Estimates, from a fitted model

For each compound: ML-estimated bandgap [electron volts]; ML-estimated static relative permittivity
HoCoS3 = 0.69 17
Br3NY2 = 3.02 10
Ga2Se1.44Te1.56 = 1.55 11
Ni0.4416Cu1.4784N0.12O0.96 = 2.04 11
Y0.1La1.9V2IO9 = 3.44 14
Cr2Dy3S7 = 1.19 17
Co0.98Cu0.02S1.33 = 0.46 14
orthorhombic Ag3AsSe4 (Pmn2_1, no. 31) = 0.97 12
orthorhombic Eu0.92Mn0.08HgGeS4 (Ama2, no. 40) = 2.37 13
Ga1.97Cu0.03NiO4 = 3.65 10
tetragonal AlRbTe2 (I4/mcm, no. 140) = 2.63 8
CsAlSe2 = 3.70 7.3
Rb2Se10Zn = 1.87 10
Sr1.8Eu0.2Cu2ZrS5 = 1.55 21
ZnIn2Se3.1Te0.9 = 1.71 11
AlInSe3 = 2.33 10
Ge0.04Pt0.96F2 = 2.29 6.0
N2Ni2O2Sr2Zn = 1.22 16
AlNd3O6 = 5.47 16
OSSbTl = 1.93 41
R-3m ScSF = 3.12 14
hexagonal Cd0.76Mg0.24Se (P6_3mc, no. 186) = 2.28 9
orthorhombic KLi2P (Pmmn, no. 59) = 1.86 10
La0.9408Nd0.0392FeO3 = 2.15 31
LiTb2Cs0.75K0.25Se4 = 2.57 13
As7Mg6 = 1.27 17
monoclinic Y3.92In0.08OsBr4 (C2/c, no. 15) = 0.76 12
CaNb0.2Ta0.8O2N = 2.38 64
Fm-3m SrCoO2 = 2.07 12
NaPS2 = 2.57 11
Hg7.5As4O4.2Cl1.8 = 2.02 15
Cu2ZnSn0.38Ge0.62S4 = 1.86 10